Crystal; Space group; System; Method; Remark; Result
monoclinic ordered Sn0.5Ge0.5S2(010) slab; P2_1/c; -; ML-r2SCAN; -; ionization energy 6.71 eV
CoSn2 on c-BN(001); -; -; ML-r2SCAN; -; interfacial energy per unit area (γ_int) 4.63 J/m2
triclinic RhTaO4; P1; Ta_Rh + Rh_Ta antisite pair, charge: 0; ML-r2SCAN+U; -; formation energy of a close antisite pair 0.10 eV
cubic CuMg; Pm-3m; Cu_Mg + Mg_Cu antisite pair, charge: 0; ML-r2SCAN; -; formation energy of a close antisite pair 1.02 eV
tetragonal Ag3Ga7As2S14(102) slab; I-42d; from the bulk band edges; ML-r2SCAN; -; ionization energy 5.77 eV
trigonal Nb24LiC12O8; P-3m1; -; ML-r2SCAN; -; shear elastic modulus 73 GPa
monoclinic Al3Ge6Ir2Rh8; P2_1/m; neutral Ge vacancy (V_Ge), Ge-rich; ML-r2SCAN; -; formation energy E_f 1.87 eV
Ti4V7MoAl4; I4/mcm; -; ML-r2SCAN; -; shear elastic modulus 60 GPa
tetragonal Ni2EuAs2; I4/mmm; -; ML-r2SCAN; -; E_f -0.79 eV atom⁻¹
monoclinic ordered ZnSnAs0.5P1.5; C2; Li atom occupying a Zn lattice site (Li_Zn); ML-r2SCAN with HSE06 band edges; further charges may be stable; ε(0/−) − Ev 0.01 eV
S0.69Ga0.16As0.08Si0.07 glass; -; -; an ML model of a learned potential; -; mass density (ρ) 2.53 g/cm^3
Zn3Pd5; Cmmm; (221) surface; an ML model of the study of adsorption in HSE06 (starting from r2SCAN+rVV10's structures); -; HSE06-calculated sulfur adsorption energy ΔE_S -1.12 eV
a-Sn0.6Si0.4O2 in contact with Ge; -; -; ML-r2SCAN with hybrid band edges; "a learned potential made the glass; this method failed a lab check"; conduction band offset (Sn0.6Si0.4O2 relative to Ge) 0.49 eV
SrBeZrTe4; I-4; -; ML-r2SCAN+rVV10; -; estimated band-gap energy 1.05 eV
triclinic C13H14BrNO; P-1; -; ML-HSE06; -; estimated band-gap energy 4.00 eV
triclinic ordered Mg3.5Zn4Cd3.5GeP8; P-1; -; ML-HSE06; -; electronic part of the relative permittivity (εel) 11.3
tetragonal NiSrOS(001) slab; P4/nmm; from the bulk band edges; ML-r2SCAN; -; ionization energy 4.54 eV
tetragonal In2PtPdBa(101) slab; P4/nmm; -; ML-r2SCAN; -; work function 2.70 eV
MgIr3; Imm2; (130) surface; ML-r2SCAN+rVV10; -; γ_surf 2.54 J/m2
triclinic AgMnGe2O8; P-1; -; ML-HSE06; -; estimated band-gap energy 0.93 eV
amorphous In56Si37Ga7 oxide; -; -; ML-r2SCAN+rVV10; a learned potential made the glass; mass density (ρ) 5.06 g/cm^3
tetragonal AlNiCo2; I-4m2; -; ML-r2SCAN; -; bulk elastic modulus 188 GPa
Zr3SeHf; R-3; (0001) surface; ML-RPBE; -; adsorption energy of atomic hydrogen at the GGA-RPBE level -1.03 eV
amorphous As28Ge6Se66; -; -; ML-HSE06; a learned potential made the glass; estimated band gap excluding tail states 2.27 eV